Predictions of a model fitted to DFT for known or invented materials:

| Compound | Space group | Theory | Remark | Result |
|---|---|---|---|---|
| CuNiTaO4 | Imma | ML-r2SCAN+U | - | predicted bandgap 1.49 eV |
| ScB2/Cd2SeTe(110) | - | ML-r2SCAN with HSE06 band edges | this method failed a lab check | Ec − EF at the interface -0.13 eV |